Calculated results with some random noise added

approximate HSE06 gives a single C interstitial in the first coordination shell of a single Al atom replacing Si in 4H-SiC a pair binding energy (Al_Si(-1) + C_i(+2) → Al_Si–C_i(+1)) of 1.76 eV.

approximate HSE06 predicts that Ge on Si's site next to interstitial Li in diamond cubic Si has a binding energy (positive if they attract) (Fermi level at the valence band's top) of -0.33 eV.

approximate HSE06 predicts that substitutional Hf on the Al sublattice paired with a missing O atom in θ-Al2O3 has a binding energy (positive if they attract) (between neutral defects) of 1.07 eV.

approximate HSE06 predicts that F on O's site next to a vacancy of Ga in monoclinic Ga2O3 (remark: v_Ga can rearrange into a lower defect) has an energy released by the reaction F_O(+1) + v_Ga(0) → F_O–v_Ga(+1) of 0.66 eV.

approximate HSE06 predicts that the nearest-neighbour pair of O at an interstitial site and one Ta atom in place of a host Zr atom in m-ZrO2 (remark: Ta_Zr–O_i(-2) is lower with its parts further apart) has a binding energy at E_F = the conduction band's bottom of 0 eV.

approximate HSE06 predicts that W on In's site next to interstitial O in bixbyite In2O3 (Ia-3) has a binding energy (positive if they attract) (W_In(+3) + O_i(0) → W_In–O_i(+3)) of 0.7 eV.

approximate HSE06 predicts that Ti replacing a Hf atom paired with a H atom at an interstitial site in zircon-type HfSiO4 has an equilibrium binding energy at the conduction band's bottom of -0.44 eV.

approximate HSE06 gives Li on the Ga sublattice in the first coordination shell of Al substituting for Ga in wurtzite GaN (P63mc) a charge-neutral pair binding energy of -0.26 eV.

approximate HSE06 gives a vacancy left by a missing As atom as a nearest neighbour of substitutional Be on the Ga site in zinc-blende GaAs (remark: v_As can rearrange into a lower defect) a binding energy (positive if they attract) (Be_Ga(-1) + v_As(+1) → Be_Ga–v_As(0)) of 0.52 eV.

approximate HSE06 predicts that the first-neighbour pair formed by an extra H atom between lattice sites and a vacancy on the N sublattice in 2H-AlN has a binding energy (positive if they attract) (between neutral defects) of 3.05 eV.

approximate HSE06 predicts that a complex of Sr replacing a La atom and Zr substituting for La in hexagonal La2O3 has a binding energy when E_F lies at mid-gap of 0.33 eV.

approximate HSE06 gives Hf occupying one Al site and a single Mg atom replacing Al on neighbouring sites in rhombohedral LaAlO3 a binding energy when E_F lies at the valence band's top of -0.29 eV.

approximate HSE06 predicts that a complex of Te in place of one As atom and a V_Ga vacancy in CuAu-I ordered InGaAs2 (an ordered alloy) (remark: v_Ga can rearrange into a lower defect) has a binding energy, neutral complex from neutral partners of 1.08 eV.

approximate HSE06 predicts that the C_N-P_Si complex in orthorhombic Si2N2O has a binding energy of the -2 complex of -0.34 eV.

approximate HSE06 predicts that a complex of an In_Hf substitution and substitutional Sr on the Hf sublattice in monoclinic HfO2 (P21/c) has a binding energy (Fermi level at the conduction band's bottom) of 0.07 eV.

approximate HSE06 predicts that the Be_B-Be_B complex in hexagonal BN has a fixed-charge binding energy for Be_B(-1) + Be_B(0) → Be_B–Be_B(-1) of 0.52 eV.

approximate HSE06 gives Hf substituting for Y immediately neighbouring the Ge-on-Y substitution in bixbyite Y2O3 (remark: some electrons of Ge_Y(-2) may be the host's own) a complex binding energy for total charge -2 of 0.89 eV.

approximate HSE06 predicts that the F_O-Ta_Hf complex in HfZrO4 (Pc) (an ordered alloy) (remark: F_O–Ta_Hf(-6) may not be converged; some electrons of F_O–Ta_Hf(-6) may be the host's own; Ta_Hf(-5) may not be converged) has a fixed-charge binding energy for F_O(-1) + Ta_Hf(-5) → F_O–Ta_Hf(-6) of 0.88 eV.

approximate HSE06 gives a nearest-neighbor pair of O on the S site and a C atom occupying a S site in bulk 2H-MoS2 (remark: C_S–O_S(0) has its parts in two layers) a binding energy (attraction positive) for C_S(0) + O_S(0) → C_S–O_S(0) of 0.32 eV.

approximate HSE06 predicts that the H interstitial with H at an interstitial site as its nearest neighbour in alpha-quartz GeO2 (P3121) has a binding energy (positive if they attract) (H_i(+1) + H_i(+1) → H_i–H_i(+2)) of -0.51 eV.

approximate HSE06 predicts that the Sn_In substitutional defect and the Li_Zn substitutional defect on neighbouring sites in InGaZnO4 (P2/m) (an ordered alloy) has a pair binding energy (Li_Zn(0) + Sn_In(+1) → Li_Zn–Sn_In(+1)) of -0.31 eV.

approximate HSE06 gives a complex of C replacing a Si atom and a Zr atom occupying a Si site in α-quartz SiO2 a binding energy for E_F pinned at the valence band's top of 1.27 eV.